Estimated by a model fitted to DFT

Task: estimate the ML-estimated HSE06 result for Ag on the C sublattice and the Fe_C substitutional defect on neighbouring sites in 4H-SiC.
Answer: energy lowering upon pairing, Ag_C(-1) + Fe_C(-1) → Ag_C–Fe_C(-2) 1.3 eV

Task: estimate the surrogate HSE06 result for a complex of the Al-on-La substitution and Sn substituting for La at nearest-neighbour separation in hexagonal La2O3 (space group P-3m1).
Answer: binding energy (attraction positive) for Al_La(0) + Sn_La(+1) → Al_La–Sn_La(+1) 0.29 eV

Task: estimate the estimated HSE06 result for the Li_Hf-V_O complex in m-HfO2.
Answer: pair binding energy (Li_Hf(-3) + v_O(+2) → Li_Hf–v_O(-1)) 2.6 eV